Estimates for ideal, clean interfaces

estimated r2SCAN+rVV10 run on Pnna BiTaO4(110) on Pnma SrZnO2(101) finished: work of separation (WoS) = 1.2 J/m²
estimated r2SCAN+rVV10 run on Fm-3m Rb2PtCl6(111) on R3m InSe(0001) finished: work of separation (WoS) = 0.2 J/m²